Surrogate-model predictions

formula; theory; work of separation per unit area [J/m²]
Pnma HfSi(001) on I4/mcm Mo5Si3(110); surrogate r2SCAN+rVV10; 3.43